Estimates, from a fitted model

For each compound: ML-estimated highest zone-centre phonon frequency [THz]; ML-estimated enthalpy of formation [eV/atom]
Sc4Pb2CO10 | 36.7 -2.83
CuAg(CrO4)2 | 28.1 -1.29
TlH4Zr6I2N2 | 33.4 -1.01
RbFe(SO4)2 (C2/m, no. 12) | 37.8 -1.77
Cs2LiBiCl6 | 8.71 -1.77
RbNbSi3HfSe11 | 14.9 -0.86
LiIn7Hg3Te14 | 7.56 -0.39
Zn3As4H12N2O16 | 75.9 -1.20
LaZn0.588Cd0.012Sb2 | 5.45 -0.90
GdPr3Ga4Te12 | 6.55 -1.07
Ca0.07Sc1.93NiO4 | 21.4 -3.10
Cs2KErI6 | 4.76 -1.73
Gd2CrCoGe3O12 | 26.3 -2.46
Ag3Ga3Te8Zr | 7.08 -0.46
CsY6ReIr6O25 | 23.5 -2.25
ZrGa9Bi3O20 | 26.2 -2.10